# Neural-network predictions (not calculations)

PClF2 in R-3m; ML-HSE; predicted minimum direct band gap: 5.5 eV
RaAu2F8 in P21; ML-HSE; predicted minimum direct band gap: 4.6 eV
SnIn2Cl8 in C2/m; ML-r²SCAN+U+rVV10; predicted minimum direct band gap: 3.0 eV
Dy14Sn2O23(O2) in P1; ML-HSE (remark: 4f levels left out); predicted minimum direct band gap: 4.9 eV